Estimates for ideal, clean interfaces

TiIr3(110) deposited on LuPd(110) | surrogate r2SCAN+rVV10 | interface separation energy: 4.36 J/m2
Ta2N(0001) deposited on NiSb(0001) | surrogate r2SCAN+rVV10 | interface separation energy: 4.45 J/m2